Surrogate-model predictions

ML-predicted HSE06 predicts that a nearest-neighbor pair of a vacant Hf site and substitutional N on the O sublattice in monoclinic HfO2 [P21/c] (remark: shallow levels aren't counted) has a -2/-3 thermodynamic level (from VBM) of 3.12 eV.

surrogate HSE06 predicts that B on C's site next to Lu on C's site in 4H-SiC [P63mc] (remark: shallow levels aren't counted) has a transition level above valence band (+1/0) of 1.2 eV.

ML-predicted HSE06 gives Ge in place of one Hf atom paired with Ta in place of one Hf atom in HfZrO4 [Pc] (an ordered alloy) (remark: shallow levels aren't counted) a -2/-3 level, VBM-referenced of 5.31 eV.

surrogate HSE06 predicts that interstitial N next to interstitial Ni in Si-I (remark: shallow levels aren't counted) has a +1/0 level, VBM-referenced of 0.5 eV.

ML-HSE06 predicts that Fe on Al's site next to P on Al's site in α-Al2O3 (remark: shallow levels aren't counted) has an energy of the +1/-1 transition above the valence band top of 5.2 eV.

surrogate HSE gives vanadium at an interstitial site adjacent to a substitutional Mg impurity at the Zr site in m-zirconium(IV) oxide (remark: shallow levels aren't counted) a transition level above valence band (+3/+1) of 0.66 eV.

ML-predicted HSE06 predicts that a single In vacancy immediately neighbouring substitutional O on the P site in zinc-blende InP (remark: shallow levels aren't counted) has a location of ε(0/-1) above the valence band edge of 0.43 eV.

estimated HSE06 predicts that Fe on Al's site next to Ni on Al's site in wurtzite AlN [P63mc] (remark: shallow levels aren't counted) has a (+1/0) level measured from the valence band maximum of 0.34 eV.

ML-estimated HSE06 gives N replacing an O atom beside Cl replacing an O atom in hexagonal La2O3 [P-3m1] (remark: shallow levels aren't counted) a +1/0 level relative to the VBM of 2.19 eV.

ML-HSE06 predicts that As substituting for Zn as a nearest neighbour of a vacant Zn site in zinc-blende ZnSe [F-43m] (remark: shallow levels aren't counted) has a transition level above valence band (+1/-1) of 0.38 eV.

estimated HSE06 gives Na substituting for Ga paired with Zn substituting for Ga in zinc-blende GaAs [F-43m] (remark: shallow levels aren't counted) a (-2/-3) level measured from the valence band maximum of 0.75 eV.

surrogate HSE06 gives the Mo_In-Si_In pair in bixbyite In2O3 (remark: shallow levels aren't counted) a +4/+3 ionization level above the VBM of 1.52 eV.

ML-estimated HSE06 gives a phosphorus atom occupying a gallium site beside substitutional lutetium on the gallium sublattice in β-Ga2O3 (remark: shallow levels aren't counted) a thermodynamic +2/0 level above the valence band of 3.62 eV.

ML-estimated HSE06 gives a Ba atom occupying a Si site paired with Ge at a Si site in hafnon, HfSiO4 (remark: shallow levels aren't counted) a transition level above valence band (-1/-2) of 2.68 eV.

surrogate HSE06 predicts that one Sb atom in place of a host Ge atom paired with Zn occupying one Ge site at nearest-neighbour distance in rutile GeO2 [P42/mnm] (remark: shallow levels aren't counted) has a +1/0 ionization level above the VBM of 0.44 eV.

ML-HSE06 gives a Fe atom at an interstitial site beside Ti in place of one B atom in cubic BN (remark: shallow levels aren't counted) a location of ε(0/-1) above the valence band edge of 4.97 eV.

estimated HSE06 gives the nearest-neighbour pair of one Be atom in an interstitial position and S at a site normally held by O in crystalline InGaZnO4, with Ga and Zn ordered in rows (remark: shallow levels aren't counted) a E(+4/+2) − E_VBM of 0.55 eV.

ML-HSE06 predicts that a complex of Ta substituting for Zn and a vacancy on the O site in B4 ZnO (remark: shallow levels aren't counted) has an energy of the +3/+2 transition above the valence band top of 1.66 eV.

ML-HSE06 predicts that Sn occupying one Mo site and a single Na interstitial side by side in 2H-MoS2 (remark: shallow levels aren't counted) has a (0/-1) level measured from the valence band maximum of 0.23 eV.

surrogate HSE06 gives an extra, interstitial N atom beside substitutional N on the O sublattice in rutile SnO2 (remark: shallow levels aren't counted) a transition level above valence band (+1/0) of 2.05 eV.

surrogate HSE06 predicts that a nearest-neighbor pair of W replacing a Be atom and C at a Be site in wurtzite BeO (remark: shallow levels aren't counted) has a ε(0/-2) above the valence band maximum of 6.82 eV.

surrogate HSE06 predicts that the first-neighbour pair formed by an interstitial K atom and F on the S sublattice in 2H-WS2 (remark: shallow levels aren't counted) has an energy of the +1/0 transition above the valence band top of 0.75 eV.

ML-estimated HSE06 gives Ba on Ga's site next to Zr on Ga's site in zinc-blende GaP [F-43m] (remark: shallow levels aren't counted) a thermodynamic +1/0 level above the valence band of 0.27 eV.

ML-estimated HSE06 predicts that Fe on the Mg site next to Sc substituting for Mg in rock-salt MgO (remark: shallow levels aren't counted) has a transition level above valence band (+2/+1) of 2.92 eV.

estimated HSE06 gives a complex of chlorine in place of one germanium atom and interstitial carbon in Ge-I (remark: shallow levels aren't counted) a transition level above valence band (+1/0) of 0.62 eV.

estimated HSE06 predicts that Se substituting for N immediately neighbouring interstitial Ga in wurtzite GaN (remark: shallow levels aren't counted) has a thermodynamic charge transition level (+2/+1) from the valence band of 3.06 eV.